Estimates for ideal, clean interfaces

* Cmcm Pd3S(111) on F-43m NiMnSb(111): ML-r2SCAN+rVV10 separation work 3.42 J/m2